ML-HSEsol predicts that La<sub>26</sub>InTe<sub>27</sub> (Fm-3m, no. 225) has a formation energy of -1.77 eV per atom.

ML-r2SCAN+rVV10 gives Rb3Al2As3 (P21/m) a formation energy of -0.71 eV per atom.